Learned estimates of DFT results for possibly hypothetical materials.

When a film of Ca₂PI(101̄4) on trigonal La₂O₃(0001) is calculated with ML-r²SCAN+rVV10 with HSE06 band edges, the valence band offset of Ca₂PI with respect to La₂O₃ is 2.25 eV.

When Pmc21 AlGaN2(100) [wurtzite (11-20)] on Pm-3m CsPbF3(100) is calculated with ML-r²SCAN+rVV10 with HSE06 band edges, the valence band offset of AlGaN₂ with respect to CsPbF₃ is -0.55 eV.